Estimates for ideal, clean interfaces

formula	theory	remark	W$_{sep}$ [J/m^2]
SrSe (100)/CsCuO (100)	estimated r2SCAN+rVV10	-	0.6
MgO$_{2}$H$_{2}$ (0001)/GaSb (111)B	estimated r2SCAN+rVV10	-	0.5
ZrSi$_{2}$ (001)/Co$_{2}$MnGe (100)	estimated r2SCAN+rVV10	-	4.2
Ru (0001)/TiSi-terminated Mn5Si3-type Ti$_{5}$Si$_{3}$ (10$\bar{1}$1) interface	estimated r2SCAN+rVV10	this method has passed no lab check, and failed one on pairs that react	4.6
PtSi (101)/Cu (111)	estimated r2SCAN+rVV10	-	3
Cr (110)/SiO$_{2}$ (100) (rutile type) interface	estimated r2SCAN+rVV10	this method failed a lab check: a work of adhesion's change between two substrates	1.1
NiSi$_{2}$ (111)/HfRu (110)	estimated r2SCAN+rVV10	-	3.8
Sb (0001)/LiNbO$_{2}$ (0001)	estimated r2SCAN+rVV10	this method failed a lab check: work of separation	0.5